Rough figures, taken from calculations and perturbed at random

1. MgO, Vac$_\text{Mg}$-Vac$_\text{O}$ associate: approximate HSE (2−/−) double acceptor level below the conduction band 2.07 eV
2. c-In$_{2}$O$_{3}$, Ga$_\text{In}$-Vac$_\text{In}$ associate: approximate HSE (−/0) acceptor level below the conduction band 1.04 eV
3. wurtzite AlN (P63mc), Sc on Al's site next to a vacancy of N: approximate HSE (0/+) donor level below the conduction band 1.39 eV
4. GaN, In$_\text{Ga}$-H$_\text{i}$ associate: approximate HSE (−/+) transition level below the conduction band 0.69 eV